According to ML-DFT (r2SCAN), Y2IrAuIn4 (Amm2) has an ε2^inter(0.75 eV) of 28.8.
At the ML-DFT (r2SCAN) level, LaZn6SiGe3 (P-6m2) shows an ε2^inter(0.75 eV) of 36.1.
According to ML-DFT (r2SCAN), YbFe3B4Pd3 (P6/mmm) has an ε2^inter(0.75 eV) of 48.9.
According to ML-DFT (r2SCAN), AlAuAg4 (Cmmm, orthorhombic) has an ε2^inter(0.75 eV) of 41.6.
According to ML-DFT (r2SCAN), Mg2RhRu (P63/mmc) has an ε2^inter(0.75 eV) of 27.1.
According to ML-DFT (r2SCAN), Ca6Cu3Sn2Pt (Cccm) has an ε2^inter(0.75 eV) of 30.1.
According to ML-DFT (r2SCAN), Ca6La2CoNi12B16Rh3 (P-4m2, tetragonal) has an ε2^inter(0.75 eV) of 38.9.
According to ML-DFT (r2SCAN), Mo6Co3V3Al4Nb3Sc3 (P2_1/m, monoclinic) has an ε2^inter(0.75 eV) of 57.